Estimates for ideal, clean interfaces

Im-3m Fe(100) grown on Pnma Ca2SiO4(100) by surrogate r2SCAN+rVV10 (remark: this method failed a lab check: work of separation) => work of separation (WoS) 0.7 J m⁻²
I4_1/a CaWO4(112) grown on Fm-3m Xe(111) by surrogate r2SCAN+rVV10 => work of separation (WoS) 0.2 J m⁻²
P4/mmm TiAl(001) grown on P4_2/mnm CoGa3(100) by surrogate r2SCAN+rVV10 => work of separation (WoS) 4.4 J m⁻²
Ni(111)–rhombohedral perovskite-structured LaAlO3(11−20) interface by surrogate r2SCAN+rVV10 (remark: this method failed a lab check: a work of adhesion's change between two substrates) => interfacial cleavage energy 1.4 J m⁻²
P4_2/mnm RuO2(100) grown on Im-3m V(100) by surrogate r2SCAN+rVV10 => work of separation (WoS) 6.1 J m⁻²
R-3m BaTiF6(01-12) grown on I-42d SiO2(001) by surrogate r2SCAN+rVV10 => work of separation (WoS) 1.8 J m⁻²
Fd-3m LaRu2(100) grown on Fm-3m Co(100) by surrogate r2SCAN+rVV10 => work of separation (WoS) 3.6 J m⁻²
I4_1/amd Mo2N(001) grown on I-43m Ca4Al6O13(100) by surrogate r2SCAN+rVV10 (remark: this method failed a lab check: work of separation) => work of separation (WoS) 1.9 J m⁻²
P6_3/mmc Co(0001) grown on C2/m NbAs2(10-1) by surrogate r2SCAN+rVV10 => work of separation (WoS) 2.6 J m⁻²
Fm-3m Rh(110) on R-3m NaYS2(0001) by surrogate r2SCAN+rVV10 (remark: this method failed a lab check: work of separation) => work of separation (WoS) 1 J m⁻²
Pm-3m ErMg(111) grown on I4/mmm NbGa3(101) by surrogate r2SCAN+rVV10 => work of separation (WoS) 3 J m⁻²
Ag(111) on Ti-ended Ti3AlC2(0001) (312 MAX structure) by surrogate r2SCAN+rVV10 (remark: this method has passed no lab check, and failed one on pairs that react) => interfacial cleavage energy 3.3 J m⁻²